- Cu5In intermetallic (C2/m): ML-r²SCAN normalized volume derivative of the magnetic moment, (V/M)(dM/dV) 1.45
- C17H14BrNO (P2_1): ML-r2SCAN+rVV10 shifted to the HSE06 gap real part of the complex refractive index at 589 nm 1.90
- barium iridium phosphide Ba2IrP (Amm2): ML-r2SCAN+rVV10 reflectance at the dip 37.4 %
- MgSc3In12CoAg3 (C2/m): ML-r²SCAN ρλ product along the best axis 17.6 ×10⁻¹⁶ Ω m²
- BaZn2TeO6 (I-4m2): ML-r²SCAN vib. free energy (50 K) 61.0 meV per atom
- sodium yttrium indium chloride Na2YInCl6 (R3): ML-r2SCAN+rVV10 shifted to the HSE06 gap photon energy hν at the 1 per micron onset of direct absorption 4.56 eV
- Ti2PdPtAg2Ga2 (P-4m2): ML-r²SCAN reflectance at the dip 40.5 %
- AgRhGeSe4 (Imma), at 300 K: ML-r²SCAN 4ph percentage of the scattering rate of heat-carrying modes 7.1
- zirconium manganese cobalt silicide Zr2Mn2Co3Si6 (R-3): ML-r²SCAN interband imaginary permittivity ε″ at 3 eV 15.3
- Y2Zr4Si5Ge2 (R-3m): ML-r²SCAN ρ 5.60 g/cm^3
- Al7In7FeCl42F6 (R-3): ML-r2SCAN+U average phonon wavenumber 199 cm^-1
- tantalum niobium sulfide Ta4NbS8 (P6_3/mmc): ML-r²SCAN net spin moment 0.002 Bohr magnetons per atom